Machine-learning estimates for possibly hypothetical materials (not first-principles results).

a-Si–Mg–Al–O (23.2 at.% Si, 7.4 at.% Mg, 6.3 at.% Al and 63.2 at.% O) / ML-r2SCAN (remark: a learned potential made the glass) / energy of formation: -2.95 eV/atom
a-GaAsTeSe (atomic ratio Ga:As:Te:Se = 11:30:43:16) / ML-r²SCAN+D3 (remark: a learned potential made the glass) / energy of formation: -0.04 eV/atom
a-Si–Sr–O–N (29.1 at.% Si, 7.3 at.% Sr, 59.8 at.% O and 3.8 at.% N) / ML-r2SCAN (remark: a learned potential made the glass) / energy of formation: -2.86 eV/atom
a-GeSbSe (atomic ratio Ge:Sb:Se = 23:8:69) / ML-r²SCAN+D3 (remark: a learned potential made the glass) / energy of formation: -0.16 eV/atom